{"formula": "Cd2Au2S3", "sg": "P-6m2, hexagonal", "xc": "ML-HSE06", "predicted direct band gap with SOC [eV]": 1.8}
{"formula": "ordered Sr0.5Ca0.5Fe2O4", "sg": "R3m, rhombohedral", "xc": "ML-r2SCAN", "effective hole mass for density of states calculations [m_0]": 4}
{"formula": "AgGeSiP3", "sg": "Cm, monoclinic", "xc": "ML-r2SCAN", "bandwidth of hyperbolic dispersion [eV]": 0.00}
{"formula": "Sc6Nb5Zn", "sg": "Cmmm, orthorhombic", "xc": "ML-r2SCAN", "largest principal value of ω_p [eV]": 3.4}
{"formula": "Mn2PO6", "sg": "P42/mnm", "xc": "ML-r2SCAN+U", "percentage of solar radiation absorbed by an opaque slab [%]": 75}
{"formula": "RhZn6Au", "sg": "P4/mmm", "xc": "ML-r2SCAN", "abs. cross section per particle volume (small sphere in water, 700–1350 nm) [μm²/μm³]": 3.2}
{"formula": "RbY3Hf2O9", "sg": "Pnn2, orthorhombic", "case": "at 300 kelvin", "xc": "ML-r2SCAN", "constant-volume heat capacity [MJ/(m³ K)]": 2.3}
{"formula": "HoRhAs", "sg": "Pnma", "xc": "ML-r2SCAN", "electronic DOS at the Fermi energy [per eV per atom]": 0.59}
{"formula": "AlAs/MgSTe (43.75% Te) interface (substrate: InP(110))", "xc": "ML-HSE06 with spin–orbit coupling", "predicted band gap of MgS0.5625Te0.4375 [eV]": 2.8}
{"formula": "La8Te2S2I5", "sg": "Pmm2, orthorhombic", "xc": "ML-r2SCAN+rVV10", "ε_2 at 633 nm": 4}
{"formula": "Yb2Cu(SO4)2(SeO3)2", "sg": "P-1, triclinic", "xc": "ML-r2SCAN", "logarithmic volume derivative of the magnetic moment": 0.0}
{"formula": "sinoite (disilicon dinitride oxide)", "case": "at 300 kelvin", "xc": "ML-r2SCAN", "κ_lat [W m-1 K-1]": 95}